We used a machine-learned model to estimate what the named method would give for every value below; these are not calculations or measurements. Some random noise has been added.

For a defect pair in SiGe, ordered as zinc blende (the real alloy is random) with the Ta_Ge substitutional defect next to the Ag interstitial, we find the ML-predicted HSE06 pair binding strength (energy by which the neutral pair lies below its separate neutral constituents) to be 0.9 eV.
Here the pair binding strength (energy by which the neutral pair lies below its separate neutral constituents) for a pair of adjacent defects in Ge (Fd-3m) comprising an interstitial C atom and a single Li interstitial is given by ML-predicted HSE06 as 1.3 eV.
We consider the Cr_i defect held at the vacancy-centred SV cluster in Si (Fd-3m) (remark: all defects neutral), for which the ML-predicted HSE06 binding energy of the added interstitial is 2.91 eV.
If ML-predicted HSE06 is used for the complex formed when the Co interstitial joins a single NV defect in silicon (remark: all defects neutral), the resulting stepwise interstitial binding energy is 3.6 eV.
In this work, the pairwise binding energy for an interstitial F atom and a single vanadium interstitial in adjacent positions in the Si (Fd-3m) lattice (remark: all defects neutral) at the ML-predicted HSE06 level is about 0.7 eV.
[ML-predicted HSE06] The interstitial trapping energy for a vacancy whose nearest neighbours include three Al in Si (Fd-3m) after capturing an interstitial F atom (remark: all defects neutral) is about 3.70 eV.
Going by ML-predicted HSE06, the complex binding energy (sum of the two neutral formation energies minus that of the neutral pair) for Bi substituting for Ge directly beside La occupying one Ge site in SiGe (F-43m) should be 1.0 eV.
The ML-predicted HSE06 trap binding energy (last interstitial only, all species neutral, positive if trapped) for the defect in Ge (Fd-3m) made by adding an interstitial W atom to a cluster of four Sn substituted next to a vacancy is 2.3 eV.
If ML-predicted HSE06 is used for Y substituting for Si next to N at an interstitial site in SiGe, ordered as zinc blende (the real alloy is random) (remark: all defects neutral), the resulting pairwise binding energy is about 1.9 eV.
System: a dopant-vacancy complex of composition S3V in silicon after capturing Na at an interstitial site (remark: all defects neutral); functional: ML-predicted HSE06; incremental interstitial binding energy: 2.9 eV.
In the ML-predicted HSE06 description of one Pt atom in an interstitial position held at the Al2V complex in Si (remark: all defects neutral), the interstitial-to-cluster binding energy is 4.0 eV.
As for a single Al interstitial immediately neighbouring one Ag atom in an interstitial position in SiGe, the binding energy (drop in energy from two distant neutral defects to one neutral pair) with ML-predicted HSE06 comes out at about 1.42 eV.
The table lists the ML-predicted HSE06 defect-defect binding energy for the nearest-neighbour configuration of Au occupying one Ge site and the F_Ge substitutional defect in SiGe, ordered as zinc blende (the real alloy is random) (remark: all defects neutral) as 1.6 eV.
Evaluating the pair binding energy (energy of the isolated neutral defects minus that of the neutral pair) for substitutional Mn on the Ge site and an extra vanadium atom between lattice sites on neighbouring sites in germanium with ML-predicted HSE06 gives 3.15 eV.
System: a vacancy whose nearest neighbours include three Se in germanium after capturing an extra B atom between lattice sites; functional: ML-predicted HSE06; sequential binding energy (energy with which the preformed neutral cluster holds one further neutral interstitial): about 1.5 eV.
Question: For the 1NN complex of one Mg atom in place of a host Si atom with one La atom in place of a host Si atom in SiGe (remark: all defects neutral), what is the pairwise binding energy in ML-predicted HSE06? Answer: 0.7 eV.
Turning to H occupying one Ge site immediately neighbouring Mo substituting for Ge in Ge (Fd-3m), the ML-predicted HSE06 association energy (energy released on pairing, with all species neutral) amounts to 2.07 eV.
